README: all listed values are machine-learned estimates of what the stated method would give and should not be cited as calculations or measurements. Some random noise has been added.

Entry for Ni(001) bonded to tetragonal zirconia-type HfO2(101) with Cl at 1/4 monolayer coverage in between (remark: not checked against measurements): ML-predicted r2SCAN impurity-modified work of separation = about 0.2 J/m2.
For the work of separation (relaxed, with the impurity staying on whichever surface gives the lower energy) of Ag(001) bonded to HfSi(111) (FeB structure) with 12.4 atoms/nm² of Al in between (remark: this method has passed no lab check, and failed one on pairs that react), ML-predicted r2SCAN+rVV10 yields 2.2 J/m2.
The ML-predicted r2SCAN value of the relaxed work of separation (impurity left on the energetically preferred surface) for a film of Ni(001) on O-ended PtCoO2(0001) (delafossite structure) with 0.81 ML of F at the interface (remark: not checked against measurements) is 0.3 J/m2.
The table lists the ML-predicted r2SCAN separation energy per unit area (after relaxation, impurity kept on the side that minimizes the energy) for a layer of Hf(0001) on a substrate of Ta2C(01-11) (anti-CdI2 structure) with Mn at 6.7 atoms per nm² sandwiched between them (remark: not checked against measurements) as about 4.4 J/m2.
Note on Pd(001) on rock salt-type TiN(001) with 4.2 B atoms per square nanometre trapped beneath the film (remark: not checked against measurements): work of separation (relaxed, with the impurity staying on whichever surface gives the lower energy) with ML-predicted r2SCAN is 1.49 J/m2.
When the Al3Sc(111)/CrB-type NbB(010) interface with an amount of F equivalent to 3/4 ML (remark: this method has passed no lab check, and failed one on pairs that react) is treated with ML-predicted r2SCAN+rVV10, the relaxed film-substrate work of separation is 1.4 J/m².
The ML-predicted r2SCAN+rVV10 number for the work of separation after relaxation of TiN(001) in contact with WB(112) (α-MoB structure) across an interface containing an amount of S equivalent to 0.44 ML (remark: this method has passed no lab check, and failed one on pairs that react) is about 0.98 J/m².
In the case of the interface between CuAu(101) and Zr-ended aluminium diboride-type ZrB2(0001) containing 0.42 ML of S (remark: this method has passed no lab check, and failed one on pairs that react), the interfacial work of separation (both surfaces relaxed, impurity retained by the one that binds it more strongly) from ML-predicted r2SCAN+rVV10 is 1.1 J/m².
When a film of Cu(001) on N-ended tungsten carbide-type TaN(10-12) with 2.2 atoms/nm² of O at the interface (remark: this method has passed no lab check, and failed one on pairs that react) is treated with ML-predicted r2SCAN+rVV10, the relaxed separation work is about 1.8 J/m2.
With ML-predicted r2SCAN, the impurity-modified work of separation for a film of Cr(110) on Ta-ended TaN(0001) (tungsten carbide structure) with an amount of S equivalent to 0.25 ML at the interface (remark: not checked against measurements) is about 3.65 J/m2.
We report the ML-predicted r2SCAN+rVV10 impurity-modified work of separation for Al(111) on molybdenum disilicide-type MoSi2(001) with O at 6.1 atoms per nm² where the two meet (remark: this method has passed no lab check, and failed one on pairs that react) as 1.8 J/m².
The ML-predicted r2SCAN+rVV10 data give the relaxed work of separation for the In(101)-on-ScB2(10-11) (aluminium diboride structure) interface carrying an amount of Si equivalent to 0.22 ML (remark: this method has passed no lab check, and failed one on pairs that react) as 1.4 J/m2.
Estimated relaxed film-substrate work of separation for the Pd(001)/wurtzite-type ZnO(10-10) stack with 4.8 atoms/nm² of B between the layers (remark: this method failed a lab check: a work of adhesion's change between two substrates) (ML-predicted r2SCAN+rVV10): 2.22 J/m2.
With the ML-predicted r2SCAN+rVV10 functional, the work of separation after relaxation for Fe(110) on rock salt-type NaCl(110) with Al at 6.1 atoms per nm² where the two meet (remark: this method failed a lab check: a work of adhesion's change between two substrates) works out to 0.8 J/m².
In ML-predicted r2SCAN+rVV10, the interfacial work of separation (both surfaces relaxed, impurity retained by the one that binds it more strongly) associated with Al-ended AlB2(0001) (aluminium diboride structure) coated with Al(001), with 0.55 ML of F at the boundary (remark: this method has passed no lab check, and failed one on pairs that react) is 1.20 J/m².
The work of adhesion (energy per area to part the interface into relaxed surfaces, leaving the impurity where the energy is lower) obtained with ML-predicted r2SCAN+rVV10 for La(111) in contact with TaB(111) (CrB structure) across an interface containing a sheet density of 5.9e14 Cl atoms per cm² (remark: this method has passed no lab check, and failed one on pairs that react) is 2.11 J/m2.
The table lists the ML-predicted r2SCAN+rVV10 relaxed interfacial work of separation for a layer of Ag(001) on a substrate of Sr-ended orthorhombic perovskite-type SrHfO3(010) with 1.1e15 B atoms per square centimetre sandwiched between them (remark: this method failed a lab check: a work of adhesion's change between two substrates) as 1.39 J/m2.
